Rough figures, taken from calculations and perturbed at random

compound & space group & case & theory & remark & result \\
\hline
zinc-blende GaP & F-43m & S_P substitutional defect immediately neighbouring substitutional Zn on the Ga site & approximate HSE06 & - & binding energy evaluated at mid-gap 0.91 eV \\
Hf0.5Zr0.5O2 in hafnia's polar orthorhombic form, with Hf and Zr in alternate (001) planes & - & Ga atom occupying a Hf site paired with W in place of one Hf atom & approximate HSE06 & a level of Ga_Hf–W_Hf may be missing & complex binding energy, Ga_Hf(-1) + W_Hf(+1) → Ga_Hf–W_Hf(0) 0.61 eV \\
alpha-Al2O3 & R-3c & Zn substituting for Al next to a Zr atom occupying an Al site & approximate HSE06 & - & binding energy (positive if they attract) (Zn_Al(+1) + Zr_Al(+1) → Zn_Al–Zr_Al(+2)) -0.29 eV \\
wurtzite AlN & P63mc & nearest-neighbour configuration of the C-on-N substitution and the N monovacancy & approximate HSE06 & - & complex binding energy for total charge +2 1.26 eV \\